Estimates for ideal, clean interfaces

| formula | method | work of separation [J/m²] |
|---|---|---|
| rhombohedral Zr<sub>3</sub>O(0001) on top of orthorhombic SrSn(010) | ML-r2SCAN+rVV10 | 1.43 |
| hexagonal Ta<sub>2</sub>GaC(0001) on top of cubic Laves phase ZrW<sub>2</sub>(100) | ML-r2SCAN+rVV10 | 4.98 |